Learned estimates of DFT results for materials that may not exist (not simulated directly):

amorphous Hf47Zr33Y20 oxide; ML-r²SCAN (remark: a learned potential made the glass); static relative permittivity ε$_r$: 21
YPt$_3$/CdSe(000$\bar{1}$) interface; ML-r²SCAN; interface energy: 0.2 J/m2
Y$_2$MgIr (P4/mmm); ML-r²SCAN; estimated E$_{gap}$: 0.0 eV
amorphous Pd64Al36 oxynitride with 31% N; ML-r2SCAN+rVV10 (remark: a learned potential made the glass); mass per unit volume: 5.2 g/cm3
ZrO$_2$(001) (tetragonal zirconia type) covered by Os(0001); ML-r2SCAN+rVV10 with HSE06 band edges; φ$_{Bn}$: 1.8 eV
LaRuGeN (P4/nmm), (110) face; ML-RPBE; RPBE E$_{ad}$(OOH): 2.5 eV
largely disordered Al$_3$Ir/a-ZrO$_2$, with 4.5 O/nm² at the interface; ML-r²SCAN (remark: a learned potential made the glass; this method failed a lab check); Φ$_m$,eff: 3.5 eV
Li4SnSe4 (P-421c); ML-r2SCAN+rVV10 (remark: without LO-TO splitting); top zone-centre optical mode: 383 cm^-1
CaIn2O4 (Fd-3m); ML-r²SCAN; hole effective mass m$_h$*: 4 mₑ
Fm-3m SrF2(111) on P-4m2 InGaSb2(001) [zincblende (100)]; ML-r2SCAN+rVV10 with HSE06 band edges; hole barrier from the film into the substrate: -6.1 eV
BiBSe3 (R-3c); ML-HSE; estimated E$_{gap}$: 1.5 eV
TlLaO$_3$ (R$\bar{3}$); ML-r2SCAN+rVV10; κ$_L$ (avg., isotopically pure, 300 K, r2SCAN-BTE): 4 W m-1 K-1
indium titanate (In$_2$TiO$_5$) (Cmcm); ML-r²SCAN; optical permittivity ε$_{opt}$: 4.5
Ti$_3$RhAl$_2$P (Fd$\bar{3}$m); ML-GGA-PBEsol; intrinsic resistivity at 300 K: 155 μΩ-cm
MgMn2In2Sb8S18 (P21/c), (100) surface, from the bulk band edges; ML-r²SCAN; E$_{vac}$ − E$_{VBM}$: 5.4 eV
Na$_4$Cr$_2$TeS$_7$ (I$\bar{4}$2m), at 300 K; ML-r2SCAN+rVV10; κ$_{lat}$ without phonon-isotope scattering: 0.6 W m-1 K-1
SnCr3Se6 (Im-3); ML-r²SCAN; estimated E$_{gap}$: 0.0 eV
Al$_2$Tl$_2$GaI$_3$Br$_4$ (C2); ML-r2SCAN+rVV10; CBM effective mass: 0.8 mₑ
Ti (Im-3m), dilute Pt solute; ML-r²SCAN; solution energy referenced to the solute's elemental chemical potential: -2.4 eV
BiSbPb$_2$Se$_5$ (Cmc2$_1$); ML-HSE; estimated E$_{gap}$: 1.0 eV
RbMoSbO6 (Imma); ML-r2SCAN and HSE06; ε(0): 25
MnB$_2$S$_4$ (C2/m); ML-r2SCAN+rVV10; CBM effective mass: 1.0 mₑ
In$_x$Ga$_{1-x}$As (x = 0.125)/Al$_x$Ga$_{1-x}$As (x = 0.5625), coherently strained to (001)-oriented In$_{0.375}$Al$_{0.625}$As; ML-HSE06 + SOC (remark: this method failed a lab check); hole barrier from the first layer into the second layer: 0.3 eV
ML SnSe$_2$/TiSe$_2$; ML-r2SCAN+rVV10 with HSE06 band edges (remark: this method failed a lab check); φ$_{Bn}$: 0.4 eV